| compound | functional | remark | result |
|---|---|---|---|
| Ge₅Si₂₃Se₇₂ glass | ML-r2SCAN+D3 | a learned potential made the glass | predicted electronic gap not counting tail states 2.09 eV |
| 56Sc₂O₃·44Al₂O₃ glass | ML-hybrid DFT (HSE06) | a learned potential made the glass | predicted gap with tail states 5.21 eV |
| amorphous As11Ge13S64Se12 | ML-r2SCAN+D3 | a learned potential made the glass | predicted electronic gap not counting tail states 2.21 eV |
| amorphous Al60Nb40 oxide | ML-DFT (r2SCAN) | a learned potential made the glass | predicted gap with tail states 3.31 eV |
| amorphous Se60Sc28Ta12 oxynitride with 12% N | ML-hybrid DFT (HSE06) | a learned potential made the glass | predicted gap with tail states 3.95 eV |
| amorphous Ge63Sc20Sr17 oxynitride with 10% N | ML-DFT (r2SCAN) | a learned potential made the glass | predicted gap with tail states 3.30 eV |
| 41.4Al₂O₃·29.7SiO₂·14.8La₂O₃·14.1TiO₂ glass | ML-hybrid DFT (HSE06) | a learned potential made the glass | predicted gap with tail states 4.85 eV |
| Si₂₁Te₅₆S₂₃ glass | ML-hybrid DFT (HSE06) | a learned potential made the glass | predicted electronic gap not counting tail states 1.78 eV |
| 76.6SiO₂·14.3In₂O₃·9.1MgO glass | ML-hybrid DFT (HSE06) | a learned potential made the glass | predicted gap with tail states 4.78 eV |
| Si₀.₄₆Y₀.₂₈Mg₀.₂₆O₀.₈₆₈N₀.₄₈₈ glass | ML-hybrid DFT (HSE06) | a learned potential made the glass | predicted gap with tail states 4.20 eV |
| Sc₀.₅₆Mg₀.₄₄O₁.₀₂₉N₀.₁₆₇ glass | ML-hybrid DFT (HSE06) | a learned potential made the glass | predicted gap with tail states 3.85 eV |
| Ge₁₂Te₈₈ glass | ML-r2SCAN+D3 | a learned potential made the glass | predicted electronic gap not counting tail states 0.89 eV |
| amorphous Si88Al8Ti4 oxynitride with 38% N | ML-DFT (r2SCAN) | a learned potential made the glass | predicted gap with tail states 2.27 eV |
| Si₇Sb₁₃Te₈₀ glass | ML-r2SCAN+D3 | a learned potential made the glass | predicted electronic gap not counting tail states 0.92 eV |
| Si₀.₅₆Al₀.₃₃Ti₀.₁₁O₁.₁₃₈N₀.₄₆₅ glass | ML-hybrid DFT (HSE06) | a learned potential made the glass | predicted gap with tail states 3.28 eV |
| 53La₂O₃·17.9Al₂O₃·29.1SiO₂ glass | ML-hybrid DFT (HSE06) | a learned potential made the glass | predicted gap with tail states 5.27 eV |